Machine-learning estimates, not calculations

compound, space group, system, theory, remark, result
4H-SiC, -, "Bi on the C site paired with an extra, interstitial F atom", ML-predicted HSE06, shallow levels aren't counted, (+2/+1) level measured from the valence band maximum 0.42 eV
monoclinic HfO2, -, La on Hf's site next to interstitial O, surrogate HSE06, shallow levels aren't counted, "0/-1 level, VBM-referenced 1.26 eV"
Al2O3, -, "O-site I with an adjacent O vacancy carrying total charge +1, corundum", surrogate r2SCAN, -, migration barrier 4.75 eV
cubic diamond (C), -, "complex of substitutional B on the C sublattice and an extra, interstitial Cl atom", ML-HSE06, shallow levels aren't counted, E(+1/0) − E_VBM 0.03 eV
silicon, -, Sr(i)^+2, ML-predicted HSE06, -, diffusion barrier 1.66 eV
α-quartz SiO2, -, Sr_i in charge state +2, ML-r2SCAN, -, migration enthalpy 0.41 eV
InP, -, "Te substituting P and migrating via a P vacancy, q = +2, zinc-blende", ML-predicted r2SCAN, -, hopping barrier for long-range diffusion 2.61 eV
InGaZnO4, P2/m, "K on Ga's site next to P on Ga's site, an ordered alloy", ML-estimated HSE06, -, binding energy (attraction positive) for K_Ga(-2) + P_Ga(+2) → K_Ga–P_Ga(0) 1.81 eV